Machine-learning estimates, not calculations

{"compound": "ZrNi3(0001)/FeRh(100)", "method": "surrogate r2SCAN+rVV10", "work of separation (WoS) [J/m^2]": 4.13}